Approximate values from a learned model for real and hypothetical materials.

When a P atom occupying a S lattice site in ZrS$_3$ (zirconium trisulphide) [P2$_1$/m, monoclinic] (in the growth that favours it most) is calculated with ML-r2SCAN+rVV10 with HSE06 band edges (remark: further charges may be stable), the formation energy with Fermi level at valence band top (charge 0) is 1.6 eV. We ran ML-r2SCAN with HSE06 band edges on Si on Ga's site in ZnInGaO4 [Cmcm] (in the growth that favours it most) (remark: further charges may be stable) and found that its formation energy with Fermi level at valence band top (charge 0) is 0.0 eV. When Hg on the Be site in HgBeS$_2$ [Pmn2$_1$, orthorhombic] (in the growth that favours it most) is calculated with ML-r2SCAN+rVV10 with HSE06 band edges (remark: further charges may be stable), the formation energy with Fermi level at valence band top (charge 0) is 0.2 eV. When a Br atom occupying a Se lattice site in olivine-type Ca$_2$SiSe$_4$ (in the growth that favours it most) is calculated with ML-r2SCAN+rVV10 with HSE06 band edges (remark: further charges may be stable), the formation energy with Fermi level at valence band top (charge 0) is 1.7 eV. When a Cl atom occupying an O lattice site in Li$_4$TaNb$_3$O$_{12}$ [R3, rhombohedral] (in the growth that favours it most) is calculated with ML-r2SCAN with HSE06 band edges (remark: further charges may be stable), the formation energy with Fermi level at valence band top (charge 0) is 2.2 eV. When an O atom occupying a P lattice site in BaP$_{10}$ [Cmc2$_1$, orthorhombic] (in the growth that favours it most) is calculated with ML-r2SCAN with HSE06 band edges (remark: further charges may be stable), the formation energy with Fermi level at valence band top (charge 0) is 2.1 eV. We ran ML-r2SCAN with HSE06 band edges on a Cd atom occupying an Al lattice site in kappa-aluminium oxide (in the growth that favours it most) (remark: further charges may be stable) and found that its formation energy with Fermi level at valence band top (charge 0) is 2.9 eV. We ran ML-r2SCAN with HSE06 band edges on Li vacancy in Li2ZnSnS4 [Pmn21] (in the growth that favours it most) (remark: further charges may be stable) and found that its formation energy with Fermi level at valence band top (charge 0) is 1.5 eV. When Mg on Ga's site in GaAl3Sb4 [P-43m] (in the growth that favours it most) is calculated with ML-r2SCAN+rVV10 with HSE06 band edges (remark: further charges may be stable), the formation energy with Fermi level at valence band top (charge 0) is 0.9 eV. When interstitial H in Al2SiO5 [Pnnm] (in the growth that favours it most) is calculated with ML-r2SCAN with HSE06 band edges (remark: further charges may be stable), the formation energy with Fermi level at valence band top (charge 0) is 3.1 eV. When Se vacancy in WSeS [R3m] (in the growth that favours it most) is calculated with ML-r2SCAN+rVV10 with HSE06 band edges (remark: further charges may be stable), the formation energy with Fermi level at valence band top (charge 0) is 1.8 eV. When a N atom occupying a S lattice site in ErCuS$_2$ [Pnma, orthorhombic] (in the growth that favours it most) is calculated with ML-r2SCAN with HSE06 band edges (remark: further charges may be stable), the formation energy with Fermi level at valence band top (charge 0) is 3.0 eV. We ran ML-r2SCAN with HSE06 band edges on a Mg atom occupying a Li lattice site in LiCuCO$_3$ [P2$_1$/c, monoclinic] (in the growth that favours it most) (remark: further charges may be stable) and found that its formation energy with Fermi level at valence band top (charge 0) is 2.9 eV. When a Br atom occupying a Se lattice site in InSe (indium(II) selenide) [C2/m, monoclinic] (in the growth that favours it most) is calculated with ML-r2SCAN+rVV10 with HSE06 band edges (remark: further charges may be stable), the formation energy with Fermi level at valence band top (charge 0) is 1.0 eV. We ran ML-r2SCAN with HSE06 band edges on C on the B site in MgB$_2$C$_2$ [Cmce, orthorhombic] (in the growth that favours it most) (remark: further charges may be stable) and found that its formation energy with Fermi level at valence band top (charge 0) is 1.1 eV. When F on Se's site in Ga6Se7 [P21/m] (in the growth that favours it most) is calculated with ML-r2SCAN+rVV10 with HSE06 band edges (remark: further charges may be stable), the formation energy with Fermi level at valence band top (charge 0) is 1.3 eV. When interstitial H in Nd$_2$Se$_3$ (neodymium sesquiselenide) [Fddd, orthorhombic] (in the growth that favours it most) is calculated with ML-r2SCAN+rVV10 with HSE06 band edges (remark: further charges may be stable), the formation energy with Fermi level at valence band top (charge 0) is 2.0 eV. We ran ML-r2SCAN with HSE06 band edges on vanadium on the Zr site in SrZrV$_2$O$_8$ [I$\bar{4}$m2, tetragonal] (in the growth that favours it most) (remark: further charges may be stable) and found that its formation energy with Fermi level at valence band top (charge 0) is 2.2 eV. When a Mg atom occupying a Ba lattice site in Ba$_2$Ta$_2$O$_7$ [Fd$\bar{3}$m, cubic] (in the growth that favours it most) is calculated with ML-r2SCAN with HSE06 band edges (remark: further charges may be stable), the formation energy with Fermi level at valence band top (charge 0) is 0.9 eV. We ran ML-r2SCAN+rVV10 with HSE06 band edges on a Gd atom occupying an In lattice site in ordered InAs$_{0.875}$P$_{0.125}$ [F$\bar{4}$3m, cubic] (in the growth that favours it most) (remark: further charges may be stable) and found that its formation energy with Fermi level at valence band top (charge 0) is 1.6 eV. When a F atom occupying a Te lattice site in Hg$_2$BeTe$_3$ [Cmc2$_1$, orthorhombic] (in the growth that favours it most) is calculated with ML-r2SCAN+rVV10 with HSE06 band edges (remark: further charges may be stable), the formation energy with Fermi level at valence band top (charge 0) is 2.2 eV. When a Mg atom occupying a Ga lattice site in ordered Ga$_{0.5}$Al$_{0.5}$P [R3m, rhombohedral] (in the growth that favours it most) is calculated with ML-r2SCAN+rVV10 with HSE06 band edges (remark: further charges may be stable), the formation energy with Fermi level at valence band top (charge 0) is 1.7 eV. We ran ML-r2SCAN+rVV10 with HSE06 band edges on Tm on Sr's site in Sr3Ga2As4 [C2/c] (in the growth that favours it most) (remark: further charges may be stable) and found that its formation energy with Fermi level at valence band top (charge 0) is 1.6 eV. When S on the Te site in YAgTeS [P2$_1$/c, monoclinic] (in the growth that favours it most) is calculated with ML-r2SCAN with HSE06 band edges (remark: further charges may be stable), the formation energy with Fermi level at valence band top (charge 0) is 0.2 eV. When a Nb atom occupying a Hf lattice site in SrHf(PO$_4$)$_2$ [C2/c, monoclinic] (in the growth that favours it most) is calculated with ML-r2SCAN with HSE06 band edges (remark: further charges may be stable), the formation energy with Fermi level at valence band top (charge 0) is 1.1 eV. When a N atom occupying an O lattice site in YScO$_3$ (yttrium orthoscandate) [P6$_3$cm, hexagonal] (in the growth that favours it most) is calculated with ML-r2SCAN with HSE06 band edges (remark: further charges may be stable), the formation energy with Fermi level at valence band top (charge 0) is 1.8 eV. We ran ML-r2SCAN with HSE06 band edges on a Se self-interstitial in ordered Cd$_{0.2}$Mg$_{0.8}$Se [I$\bar{4}$m2, tetragonal] (in the growth that favours it most) (remark: further charges may be stable) and found that its formation energy with Fermi level at valence band top (charge 0) is 1.6 eV. When a Ho atom occupying a Ga lattice site in delta-gallia (in the growth that favours it most) is calculated with ML-r2SCAN with HSE06 band edges (remark: further charges may be stable), the formation energy with Fermi level at valence band top (charge 0) is 1.3 eV. When interstitial O in Sc3AlO6 [R-3] (in the growth that favours it most) is calculated with ML-r2SCAN with HSE06 band edges (remark: further charges may be stable), the formation energy with Fermi level at valence band top (charge 0) is 2.8 eV. When a vanadium atom occupying a Bi lattice site in BiAs (bismuth arsenide) [P6$_3$mc, hexagonal] (in the growth that favours it most) is calculated with ML-r2SCAN with HSE06 band edges (remark: further charges may be stable), the formation energy with Fermi level at valence band top (charge 0) is 1.5 eV. We ran ML-r2SCAN+rVV10 with HSE06 band edges on interstitial H in LaInGeS$_4$ [P2$_1$, monoclinic] (in the growth that favours it most) (remark: further charges may be stable) and found that its formation energy with Fermi level at valence band top (charge 0) is 1.8 eV. When B on C's site in SiC [R3m] (in the growth that favours it most) is calculated with ML-r2SCAN with HSE06 band edges (remark: further charges may be stable), the formation energy with Fermi level at valence band top (charge 0) is 2.0 eV.